K5Y2Si4O13F [P21/m, #11], Cl_O center, in the growth that favours it most
functional: ML-r²SCAN with HSE06 band edges
remark: further charges may be stable
ΔHf (EF = E_VBM + Eg/2): 1.57 eV